Rough figures, taken from calculations and perturbed at random

formula & space group & case & functional & result \\
\hline
GaN & P63mc & W_i with charge +3, wurtzite, unpaired electrons: 1 & approximate r2SCAN & migration barrier (within the (0 0 1) plane) 1.27 eV \\
monoclinic HfO2 & - & S on the O sublattice and Mg on the Hf sublattice side by side & approximate HSE06 & transition level above valence band (0/-2) 2.48 eV \\